Estimated by a model fitted to DFT

At the estimated HSE06 level, a native Hf interstitial adjacent to W at the Hf position in o-HfO2 (Pca21) (remark: shallow levels aren't counted) shows a transition level above valence band (-1/-2) of 4.96 eV. According to ML-predicted HSE06, interstitial N adjacent to an Al substitutional in diamond cubic Si has a binding energy (positive if they attract) (Fermi level at the valence band's top) of 1.15 eV. At the estimated HSE06 level, Na on La's site next to Ta on La's site in hexagonal La2O3 (P-3m1) (remark: shallow levels aren't counted) shows a transition level below conduction band (+2/0) of 4.31 eV. According to ML-estimated r2SCAN, diffusion of interstitial W in zinc blende GaP (charge state +1) has a migration barrier of 1.18 eV. At the estimated r2SCAN level, diffusion of interstitial N in rutile SnO2 (charge state -1) shows a migration barrier of 1.52 eV. According to ML-estimated HSE06, a vacant C site adjacent to P at the C position in 4H-SiC (remark: shallow levels aren't counted) has a transition level above valence band (0/-1) of 2.23 eV. At the ML-predicted HSE06 level, P at the Ti position adjacent to Fe at the Ti position in tetragonal SrTiO3 (I4/mcm) shows a binding energy (positive if they attract) (Fe_Ti(-1) + P_Ti(+1) → Fe_Ti–P_Ti(0)) of 0.02 eV. According to surrogate HSE06, interstitial vanadium adjacent to Zr at the Y position in cubic Y2O3 (Ia-3) (remark: shallow levels aren't counted) has a transition level below conduction band (-1/-2) of 0.1 eV. According to surrogate HSE06, diffusion of interstitial Cd in ordered ferroelectric HfZrO4 (charge state +2) has a migration barrier of 1.67 eV. According to surrogate r2SCAN, diffusion of Co-site As via Co vacancies in fluorite-type CoSi2 has a migration barrier of 2.79 eV. According to estimated r2SCAN, W migration by the vacancy mechanism in GaSb (F-43m) (zinc-blende, on Ga's site, paired with a vacancy of Ga, charge -1) has a migration barrier of 1.92 eV. According to ML-estimated HSE06, interstitial Co adjacent to La at the Zr position in monoclinic ZrO2 has a binding energy (positive if they attract) (La_Zr(0) + Co_i(+3) → La_Zr–Co_i(+3)) of 0.47 eV. According to surrogate HSE06, interstitial vanadium adjacent to interstitial N in alpha-Al2O3 (R-3c) has a binding energy (positive if they attract) (between neutral defects) of 4.31 eV. At the ML-estimated HSE06 level, P at the Ca position adjacent to Cu at the Ca position in fluorite CaF2 shows a binding energy (positive if they attract) (Cu_Ca(-1) + P_Ca(-3) → Cu_Ca–P_Ca(-4)) of 0.1 eV. At the ML-predicted HSE06 level, La at the Ga position adjacent to Cd at the In position in InGaZnO4 (P2/m) (ordered alloy) shows a binding energy (positive if they attract) (between neutral defects) of 0.26 eV. According to ML-estimated HSE06, a vacant S site adjacent to Sr at the Mo position in molybdenite (MoS2) (P63/mmc) has a binding energy (positive if they attract) (Sr_Mo(-2) + v_S(0) → Sr_Mo–v_S(-2)) of 0.92 eV.